# Surrogate-model predictions for possibly hypothetical materials

Ca2Ga2Se5 [Pbca], (100) surface by ML-r²SCAN+rVV10 -> VBM depth below vacuum 5.36 eV
MnSrSiO5 [R-3m, No. 166] by ML-r²SCAN+U -> ΔEf -2.73 eV/atom
SnAl2ZnO6 [P2_1/c, No. 14] by ML-DFT-r2SCAN -> mean linear CTE at 300 K 6.9 10⁻⁶/K
ZrO2 with a W3Si metal gate, with 7 interfacial O atoms per nm² by ML-DFT-r2SCAN (remark: a learned potential made the glass; this method failed a lab check) -> gate electrode EWF 4.36 eV